Neural-network predictions for known or invented materials

## CdVP4 in Pna2_1, (100)-oriented surface
ML-DFT (r2SCAN) results
ionization energy: 4.7 eV

## Th3Bi3P2S4 in P-4
ML-DFT (r2SCAN) results
bulk modulus B0: 72 GPa

## MgF2(110)/SiO2(001) [P4_12_12] heterointerface
ML-r2SCAN+rVV10 with HSE06 band edges results
valence band offset (MgF2 relative to SiO2): -1.5 eV

## AgAlTeS in P2/m, Vac_S[0], sulfur chemical potential at its upper limit
ML-r2SCAN+rVV10 results
defect formation energy: 2.8 eV

## MgAu–BeTe(001) interface
ML-DFT (r2SCAN) results
energy per unit interface area: 0.3 J/m2

## R-3m Ca2AsI(0001) on Fm-3m NaF(100), fit 2
ML-r2SCAN+rVV10 with HSE06 band edges results
valence band offset (Ca2AsI relative to NaF): 3.0 eV

## BaAl4Se7 in Pmn2_1, Vac_Al, under the most favorable growth conditions for the defect
ML-r2SCAN+rVV10 with HSE06 band edges results
remark: further charges may be stable
formation energy (EF = Eg/2): 1.0 eV

## Ru(0001) on an Al2SiO5(001) substrate
ML-r2SCAN+rVV10 with HSE06 band edges results
n-type barrier height: 3.7 eV